Estimates for ideal, clean interfaces

crystal & theory & remark & interface separation energy [J/m²] \\
\hline
CuGaTe$_{2}$(110) on top of ZrCoBi(110) & ML-estimated r²SCAN+rVV10 & - & 1.9 \\
HoTe(100) on top of Ni$_{3}$Si(100) & ML-estimated r²SCAN+rVV10 & - & 2.59 \\
PtGe(101) on top of La$_{2}$Si$_{2}$O$_{7}$(001) & ML-estimated r²SCAN+rVV10 & this method failed a lab check: work of separation & 1.09 \\
Cmcm ZrSi2(001) on I4/mmm RbAgO(110) & ML-estimated r²SCAN+rVV10 & this method failed a lab check: work of separation & 1.04 \\
LaB$_{6}$(111) on top of WN(10-12) & ML-estimated r²SCAN+rVV10 & - & 2.95 \\
P4/mmm Ba2Nb5O9(001) on Fd-3m ZnCr2O4(100) & ML-estimated r²SCAN+rVV10 & this method failed a lab check: work of separation & 2.21 \\
PtGe(011) on top of Mg$_{2}$PN$_{3}$(100) & ML-estimated r²SCAN+rVV10 & this method failed a lab check: work of separation & 1.25 \\
NdMg$_{2}$(111) on top of Y$_{2}$C(0001) & ML-estimated r²SCAN+rVV10 & - & 1.8 \\
Pmmn Ag3Sn(001) on Pnma NdRhO3(011) & ML-estimated r²SCAN+rVV10 & this method failed a lab check: work of separation & 1.83 \\
Ti$_{2}$O(01-11) on top of Cr(110) & ML-estimated r²SCAN+rVV10 & - & 3.11 \\
Cu$_{3}$Ge(001) on top of Th(100) & ML-estimated r²SCAN+rVV10 & - & 2.86 \\
Nb$_{5}$Ge$_{3}$(211) on top of MoGe$_{2}$(101) & ML-estimated r²SCAN+rVV10 & - & 3.12 \\
AlSb(110) on top of ScAlO$_{3}$(001) & ML-estimated r²SCAN+rVV10 & - & 0.86 \\
Fm-3m TbAs(100) on Fm-3m Pb(100) & ML-estimated r²SCAN+rVV10 & - & 0.68 \\
SrSe(100) on top of RuSe$_{2}$(100) & ML-estimated r²SCAN+rVV10 & - & 0.7 \\
I4/mmm TiAl3(001) on Pbcn W2C(010) & ML-estimated r²SCAN+rVV10 & - & 4.5 \\
P2/c InNbO4(110) on Pbcn Rh2O3(001) & ML-estimated r²SCAN+rVV10 & - & 1.59 \\
NiB(111) on top of Pt(111) & ML-estimated r²SCAN+rVV10 & - & 4.06 \\
Cu(100) on top of W$_{5}$Si$_{3}$(110) & ML-estimated r²SCAN+rVV10 & - & 3.82 \\
Pt$_{2}$Si$_{3}$(0001) on top of RuAl$_{2}$(001) & ML-estimated r²SCAN+rVV10 & this method failed a lab check: work of separation & 2.7 \\
NbIr(110) on top of CaF$_{2}$(110) & ML-estimated r²SCAN+rVV10 & this method failed a lab check: work of separation & 1.28 \\
hexagonal La(0001) on top of hexagonal NbN(10-12) & ML-estimated r²SCAN+rVV10 & - & 3.34 \\
Pm-3m HoMg(100) on Pnma HfSi(210) & ML-estimated r²SCAN+rVV10 & - & 2.53 \\
Hf$_{2}$Si(001) on top of In(110) & ML-estimated r²SCAN+rVV10 & - & 2.72 \\